Compound	Functional	Remark	Electron Schottky barrier [eV]
monolayer PbI2 on Pb(110)	ML-r2SCAN+rVV10 with HSE06 band edges	this method failed a lab check	-0.28